# Predictions of a model fitted to DFT for possibly hypothetical materials

a-Ti2Y2O7/InGaAs2 by ML-r²SCAN with hybrid band edges (remark: a learned potential made the glass; this method failed a lab check) -> conduction-band offset ΔEc (Ti2Y2O7 relative to InGaAs2) 2.10 eV
Ga4SbAs3 (P-43m), C on Sb's site by ML-r²SCAN+rVV10 with HSE06 band edges (remark: further charges may be stable) -> acceptor ionization energy (0/-1) 0.03 eV
a-Si0.6Mg0.4O1.6/MoS2 monolayer by ML-r²SCAN with hybrid band edges (remark: a learned potential made the glass; this method failed a lab check) -> conduction-band offset ΔEc (Si0.6Mg0.4O1.6 relative to MoS2) 2.92 eV
TiN (100) [Fm-3m]/MgPSe3 (0001) [R-3] by ML-r²SCAN+rVV10 with HSE06 band edges (remark: this method failed a lab check) -> barrier height ΦBn 0.51 eV
Zr6Ge5 (Ibam, #72) by ML-DFT-r2SCAN -> ΔEf -0.87 eV/atom
(100) MnTmC2 surface (Amm2, #38) by an ML model of the study of adsorption in HSE06 (starting from r²SCAN's structures) -> hydrogen adsorption energy calculated with the HSE06 hybrid functional -0.96 eV
Be3Y4O9 (R3, #146) by ML-r²SCAN+U -> conduction-band effective mass 0.64 m₀
Ag (001)/YF3 (010) stack by ML-r²SCAN+rVV10 (remark: this method failed a lab check) -> interface separation energy 0.38 J/m²
In0.25Al0.75As0.375P0.625/GaAs0.3125P0.6875 interface on a (110) Ge substrate by ML-HSE06 + SOC (remark: this method failed a lab check) -> CBM of GaAs0.3125P0.6875 relative to In0.25Al0.75As0.375P0.625 0.12 eV
NaSCN (Pnma), (100) surface, from the bulk band edges by ML-r²SCAN+rVV10 -> ionisation energy 6.10 eV
RbTa3O8 (Cmcm) by ML-DFT-HSE06 -> ΔEf -2.88 eV/atom
ordered Cd0.8Hg0.2S (I-4, #82) by ML-DFT-r2SCAN -> r2SCAN high-frequency relative permittivity 6.12
C4H4N2O2 (P21/c, #14) by ML-r²SCAN+rVV10 -> mh 4.6 m₀
InVSr2O6 (P21/c, #14) by ML-DFT-r2SCAN (remark: without LO-TO splitting) -> highest phonon wavenumber at q = 0 (without LO–TO splitting) 785 cm^-1
(10-1) NiSb2F8·6H2O surface (P21/c, #14), from the bulk band edges by ML-DFT-HSE06 -> ionisation energy 7.64 eV
Pt (111)/TaN-terminated ε-TaN-type TaN (0001) stack by ML-r²SCAN+rVV10 (remark: this method failed a lab check) -> interface separation energy 2.56 J/m²
O-terminated diamond (111)–ZrC interface by ML-r²SCAN with HSE06 band edges (remark: this method failed a lab check) -> barrier height ΦBn 3.72 eV
C12H32O22Yb2 (P-1, #2) by ML-r²SCAN and r²SCAN+rVV10 -> static dielectric constant 5.11
In0.5625Ga0.4375As0.8125P0.1875/In0.875Ga0.125As0.3125P0.6875 interface on a (001) GaAs0.375Sb0.625 substrate by ML-HSE06 + SOC (remark: this method failed a lab check) -> CBM of In0.875Ga0.125As0.3125P0.6875 relative to In0.5625Ga0.4375As0.8125P0.1875 0.12 eV
Bi (Cmce), dilute Te solute by ML-r²SCAN+rVV10 -> enthalpy of solution from the pure element -0.19 eV
Gd2H2BrCl3 (P3m1) by ML-DFT-HSE06 -> predicted band gap 5.01 eV
ordered AgGa0.5Al0.5Se2 (I-4, #82), vacant Ag site by ML-DFT-HSE06 (remark: further charges may be stable) -> acceptor ionization energy (0/-1) 0.05 eV
Zn2Cu5V (Pm, #6) by ML-DFT-HSE06 -> predicted band gap 0.00 eV
ZrZnAl (P-6m2), (30-31) surface by ML-DFT-r2SCAN -> surface energy γ 1.85 J/m²
ordered AgIn0.5Ga0.5S2 (I-4, #82), Si on the Ga site by ML-DFT-HSE06 (remark: further charges may be stable) -> transition level ε(+1/0) measured from the VBM 1.82 eV
RbVF4·2H2O (C2/c, #15) by ML-DFT-HSE06 -> electronic dielectric constant 2.13
Sb2Te (0001) [P-3m1]/ZnAs2 (100) [P21/c] by ML-r²SCAN+rVV10 with HSE06 band edges (remark: this method failed a lab check) -> barrier height ΦBn 0.68 eV
Ti2PbSrS6 (P21/m, #11) by ML-DFT-r2SCAN -> mh 0.76 m₀
(11-26) InIrRu3Ge3 surface (R3, #146) by ML-DFT-r2SCAN -> surface energy γ 1.70 J/m²
amorphous Ba72Si23Zr5 oxide by ML-r²SCAN+rVV10 (remark: a learned potential made the glass) -> E_form -3.16 eV/atom
MoZnN2 (P63/mmc, #194), vacant N site by ML-DD-RSH-CAM (remark: further charges may be stable) -> acceptor ionization energy (0/-1) 0.35 eV
C16H12BrFO2S (P-1, #2) by ML-r²SCAN+rVV10 -> mh 9.3 m₀